Estimates for ideal, clean interfaces

| Compound | Method | Remark | Result |
|---|---|---|---|
| BaCu₂O₂ (100)/MnTiO₃ (011̄2) stack | ML-estimated r2SCAN+rVV10 | - | work of separation (WoS) 1.5 J/m² |
| Ti₂AlN (0001)/HfGe₂ (010) stack | ML-estimated r2SCAN+rVV10 | - | work of separation (WoS) 4.63 J/m² |
| Fm-3m CaF2(111) on R-3 YI3(0001) | ML-estimated r2SCAN+rVV10 | - | work of separation (WoS) 0.21 J/m² |
| HgF₂ (111)/DyCl₃ (021) stack | ML-estimated r2SCAN+rVV10 | - | work of separation (WoS) 0.49 J/m² |
| P4/nmm TmOI(001) on Fm-3m CaO(100) | ML-estimated r2SCAN+rVV10 | - | work of separation (WoS) 0.3 J/m² |
| Ba₃Nb₂O₈ (0001)/La₂O₂S (0001) stack | ML-estimated r2SCAN+rVV10 | - | work of separation (WoS) 0.56 J/m² |
| Pm-3m YbIn(111) on Pm-3m NbIr3(100) | ML-estimated r2SCAN+rVV10 | - | work of separation (WoS) 3.61 J/m² |
| PdSb₂ (100)/NaHoS₂ (0001) stack | ML-estimated r2SCAN+rVV10 | this method failed a lab check: work of separation | work of separation (WoS) 0.36 J/m² |
| MoB₂ (101̄4)/Zr₂Ni (110) stack | ML-estimated r2SCAN+rVV10 | - | work of separation (WoS) 4.2 J/m² |
| hexagonal La (0001)/Cs₂HgO₂ (101) stack | ML-estimated r2SCAN+rVV10 | this method failed a lab check: work of separation | work of separation (WoS) 1.48 J/m² |
| RuAl (110) on a Sc₂O₃ (110) (bixbyite structure) substrate | ML-estimated r2SCAN+rVV10 | this method failed a lab check: a work of adhesion's change between two substrates | interfacial cleavage energy 1.36 J/m² |
| TiAl₃ (101)/PbI₂ (0001) stack | ML-estimated r2SCAN+rVV10 | this method failed a lab check: work of separation | work of separation (WoS) 0.63 J/m² |
| Ho (0001)/Cr₃Si (100) stack | ML-estimated r2SCAN+rVV10 | - | work of separation (WoS) 3.72 J/m² |
| Zr (0001) on a B₂O₃ (011̄1) (trigonal boria structure) substrate | ML-estimated r2SCAN+rVV10 | this method failed a lab check: a work of adhesion's change between two substrates | interfacial cleavage energy 1.21 J/m² |
| PrMg₂ (100)/Ti₂InN (0001) stack | ML-estimated r2SCAN+rVV10 | - | work of separation (WoS) 2.83 J/m² |
| Ag₃Sn (100)/B₆P (0001) stack | ML-estimated r2SCAN+rVV10 | this method failed a lab check: work of separation | work of separation (WoS) 2.47 J/m² |
| Pd (100)/Cu₂CdSiTe₄ (103) stack | ML-estimated r2SCAN+rVV10 | this method failed a lab check: work of separation | work of separation (WoS) 2.57 J/m² |
| Ti₃Al (101̄0)/MgO (100) stack | ML-estimated r2SCAN+rVV10 | this method failed a lab check: work of separation | work of separation (WoS) 1.7 J/m² |
| MoP (101̄0)/ThRh₃ (100) stack | ML-estimated r2SCAN+rVV10 | - | work of separation (WoS) 4.68 J/m² |
| I41/amd YSi2(101) on Fm-3m HgPo(100) | ML-estimated r2SCAN+rVV10 | - | work of separation (WoS) 1.44 J/m² |
| Cu₂O (110)/rhombohedral LaAlO₃ (101̄4) stack | ML-estimated r2SCAN+rVV10 | - | work of separation (WoS) 1.28 J/m² |
| TiSi₂ (021) (Cmcm)/Ni (111) stack | ML-estimated r2SCAN+rVV10 | - | work of separation (WoS) 3.85 J/m² |
| P6/mmm LaCu2(10-11) on Pm-3m FeRh(110) | ML-estimated r2SCAN+rVV10 | - | work of separation (WoS) 2.75 J/m² |
| NiMnSb (111)/ZrTe₃ (101̄) stack | ML-estimated r2SCAN+rVV10 | - | work of separation (WoS) 1.92 J/m² |
| Sc₅Si₃ (101̄0)/Ag (110) stack | ML-estimated r2SCAN+rVV10 | - | work of separation (WoS) 2.51 J/m² |
| AgMg(110) on BaO(001) (rock salt structure) | ML-estimated r2SCAN+rVV10 | this method failed a lab check: a work of adhesion's change between two substrates | interfacial cleavage energy 0.84 J/m² |
| V₂Se₉ (110)/SrO (100) stack | ML-estimated r2SCAN+rVV10 | - | work of separation (WoS) 0.47 J/m² |
| CoPt (001)/RbN₃ (001) stack | ML-estimated r2SCAN+rVV10 | this method failed a lab check: work of separation | work of separation (WoS) 1.87 J/m² |
| Fm-3m Ir(111) on Pnma SrCaGe(001) | ML-estimated r2SCAN+rVV10 | this method failed a lab check: work of separation | work of separation (WoS) 2.9 J/m² |
| MoC (101̄0)/ThS₂ (100) stack | ML-estimated r2SCAN+rVV10 | this method failed a lab check: work of separation | work of separation (WoS) 1.15 J/m² |
| Pm-3m CoGa(110) on P63mc CdSe(11-20) | ML-estimated r2SCAN+rVV10 | this method failed a lab check: work of separation | work of separation (WoS) 1.02 J/m² |
| SrHg (100)/SrPd₂ (100) stack | ML-estimated r2SCAN+rVV10 | - | work of separation (WoS) 2.01 J/m² |